Surrogate-model predictions

Task: estimate the ML-estimated r²SCAN+rVV10 result for cubic SrZrO3(110)/tetragonal Th2N2Te(103).
Answer: ideal work of separation 1.59 J/m²

Q: What does ML-estimated r²SCAN+rVV10 give for C40 TaGe2(10-10)/hexagonal BN(0001) (remark: this method failed a lab check: work of separation)?
A: The ideal work of separation is 0.66 J/m².

Task: estimate the ML-estimated r²SCAN+rVV10 result for D03 Fe3Al(100)/tetragonal ZnGeAs2(100) (remark: this method failed a lab check: work of separation).
Answer: ideal work of separation 2.46 J/m²

Task: estimate the ML-estimated r²SCAN+rVV10 result for hexagonal TaB2(0001)/orthorhombic Pd7Se4(110).
Answer: ideal work of separation 3.91 J/m²

Q: What does ML-estimated r²SCAN+rVV10 give for hexagonal TaB2(10-11)/monoclinic ScTaO4(110) (remark: this method failed a lab check: work of separation)?
A: The ideal work of separation is 0.97 J/m².

Task: estimate the ML-estimated r²SCAN+rVV10 result for orthorhombic Ti6Ge5(010)/bcc K(110).
Answer: ideal work of separation 1.07 J/m²

Task: estimate the ML-estimated r²SCAN+rVV10 result for bcc Nb(111)/orthorhombic TlI(001) (remark: this method failed a lab check: work of separation).
Answer: ideal work of separation 1.35 J/m²

Q: What does ML-estimated r²SCAN+rVV10 give for cubic SrS(100)/tetragonal SnO(001)?
A: The ideal work of separation is 0.28 J/m².

Q: What does ML-estimated r²SCAN+rVV10 give for tetragonal AgLaOS(001)/tetragonal AlInP2(001) [zincblende (100)]?
A: The ideal work of separation is 2.03 J/m².

Task: estimate the ML-estimated r²SCAN+rVV10 result for Sc(0001) on TaN(001) (rock salt structure) (remark: this method has passed no lab check, and failed one on pairs that react).
Answer: ideal work of separation 3.17 J/m²

Task: estimate the ML-estimated r²SCAN+rVV10 result for tetragonal MoO2(100)/rock-salt LiF(100) (remark: this method failed a lab check: work of separation).
Answer: ideal work of separation 0.17 J/m²

Task: estimate the ML-estimated r²SCAN+rVV10 result for Pb(111) on B-ended Mo2B(001) (CuAl2 type) (remark: this method has passed no lab check, and failed one on pairs that react).
Answer: ideal work of separation 1.6 J/m²

Q: What does ML-estimated r²SCAN+rVV10 give for hexagonal CuS(0001)/monoclinic Pt5Se4(001)?
A: The ideal work of separation is 1.03 J/m².

Q: What does ML-estimated r²SCAN+rVV10 give for I4/mmm NbGa3(001) on Pmn21 Cu2MgSiS4(010) (remark: this method failed a lab check: work of separation)?
A: The ideal work of separation is 1.14 J/m².

Task: estimate the ML-estimated r²SCAN+rVV10 result for rhombohedral CaGa2As2(10-14)/rhombohedral InBO3(10-14).
Answer: ideal work of separation 1.29 J/m²

Q: What does ML-estimated r²SCAN+rVV10 give for hexagonal Mg(0001)/cubic TmAu(100)?
A: The ideal work of separation is 2.05 J/m².

Task: estimate the ML-estimated r²SCAN+rVV10 result for trigonal MgO2H2(0001)/cubic GaAs(111)B.
Answer: ideal work of separation 0.66 J/m²

Q: What does ML-estimated r²SCAN+rVV10 give for cubic LaRh2(111)/tetragonal MnAl(001)?
A: The ideal work of separation is 3.04 J/m².

Task: estimate the ML-estimated r²SCAN+rVV10 result for Al3Sc(111) on YSi(111) (CrB type) (remark: this method has passed no lab check, and failed one on pairs that react).
Answer: ideal work of separation 1.99 J/m²

Q: What does ML-estimated r²SCAN+rVV10 give for tetragonal Hf3Te2(001)/orthorhombic La3TaO7(001) (remark: this method failed a lab check: work of separation)?
A: The ideal work of separation is 0.48 J/m².

Q: What does ML-estimated r²SCAN+rVV10 give for orthorhombic NbB(001)/hexagonal Sc2O2S(0001) (remark: this method failed a lab check: work of separation)?
A: The ideal work of separation is 1.82 J/m².

Task: estimate the ML-estimated r²SCAN+rVV10 result for La(111) on YF3(010) (β-YF3 type) (remark: this method failed a lab check: a work of adhesion's change between two substrates).
Answer: ideal work of separation 0.7 J/m²

Q: What does ML-estimated r²SCAN+rVV10 give for tetragonal TiAl3(001)/α-CdP2(110) (remark: this method failed a lab check: work of separation)?
A: The ideal work of separation is 1.91 J/m².

Q: What does ML-estimated r²SCAN+rVV10 give for B2 VTc(100)/tetragonal WSi2(001)?
A: The ideal work of separation is 5.05 J/m².

Q: What does ML-estimated r²SCAN+rVV10 give for 1T-PtTe2(0001)/cubic ScSb(100)?
A: The ideal work of separation is 0.48 J/m².

Task: estimate the ML-estimated r²SCAN+rVV10 result for orthorhombic ScSi(010)/hexagonal MgTe(10-10) (remark: this method failed a lab check: work of separation).
Answer: ideal work of separation 0.93 J/m²

Q: What does ML-estimated r²SCAN+rVV10 give for P42/nmc Nb4O5(101) on P63mc CdS(10-10) (remark: this method failed a lab check: work of separation)?
A: The ideal work of separation is 1.55 J/m².

Q: What does ML-estimated r²SCAN+rVV10 give for tetragonal MnGa(001)/tetragonal CuInS2(103) (remark: this method failed a lab check: work of separation)?
A: The ideal work of separation is 2.4 J/m².

Q: What does ML-estimated r²SCAN+rVV10 give for Ag(001) on HfO2(−111) (baddeleyite structure) (remark: this method failed a lab check: a work of adhesion's change between two substrates)?
A: The ideal work of separation is 0.82 J/m².

Task: estimate the ML-estimated r²SCAN+rVV10 result for Na(110) on Bi2O3(010) (bismite type) (remark: this method failed a lab check: a work of adhesion's change between two substrates).
Answer: ideal work of separation 0.61 J/m²

Q: What does ML-estimated r²SCAN+rVV10 give for hexagonal Zr(0001)/tetragonal MoO2(101)?
A: The ideal work of separation is 4.42 J/m².

Q: What does ML-estimated r²SCAN+rVV10 give for Au(111) on Ta2O5(111) (B-type pentoxide structure) (remark: this method failed a lab check: a work of adhesion's change between two substrates)?
A: The ideal work of separation is 0.5 J/m².